The numbers that follow are not calculations or measurements: all are machine-learned estimates of what the specified method would give. Some random noise has been added.

As for Fe substituting for Si adjacent to a single Ta interstitial in SiC (P63mc), the pair binding strength (energy by which the neutral pair lies below its separate neutral constituents) with surrogate HSE06 comes out at about 4.6 eV.
When SiGe (F-43m) with an interstitial S atom sitting right next to Cr on the Ge sublattice is treated with surrogate HSE06, the pair dissociation energy (energy needed to split the neutral pair into isolated neutral defects) is about 1.1 eV.
Within the surrogate HSE06 approximation, the complex binding energy (sum of the two neutral formation energies minus that of the neutral pair) for the nearest-neighbour configuration of one Zr atom in place of a host Ga atom and one Cl atom in an interstitial position in zinc-blende GaSb takes the value 2.1 eV.
Note on substitutional Br on the C site next to O at an interstitial site in SiC (P63mc): binding energy (drop in energy from two distant neutral defects to one neutral pair) with surrogate HSE06 is about 2.3 eV.
For the nearest-neighbour pair of one P atom in place of a host O atom and Te at a site normally held by O in rutile SnO2, the surrogate HSE06 neutral binding energy (referenced to the two isolated neutral defects, positive if pairing is favoured) is 1.4 eV.
Applied to SiGe, ordered as zinc blende (the real alloy is random) containing an extra B atom between lattice sites and the Co_Si substitutional defect as nearest neighbours, surrogate HSE06 gives the association energy (energy released on pairing, with all species neutral) as 2.7 eV.
Result for a single Nb atom replacing Sn immediately neighbouring one P atom in place of a host O atom in rutile SnO2, surrogate HSE06 level, neutral-pair binding energy (positive when the pair is more stable than its separate neutral parts): 0.8 eV.
According to surrogate HSE06, the neutral binding energy (referenced to the two isolated neutral defects, positive if pairing is favoured) for the first-neighbour pair formed by Pt occupying one Te site and a single Mn adatom in monolayer MoTe2 equals 1.3 eV.
Going by surrogate r2SCAN, the interfacial segregation energy for the Yb/Si(111) interface with a single Pd interstitial (remark: an idealized interface) should be about -2.3 eV.
Based on surrogate r2SCAN, the interface segregation energy for Ga on a host lattice site at the boundary between Si(001) and a film of ScNiSi (relaxed from COD 1523283) (remark: an idealized interface) is estimated at about -1.0 eV.
